Machine-learning estimates for known or invented materials (not calculations).

Compound	Space group	Functional	R at λ = 650 nm [%]
ZnSb4As2PdAu8	Cmcm	ML-r²SCAN	72.6
YAg6Ga2	P4/mmm, no. 123	ML-r²SCAN	74.7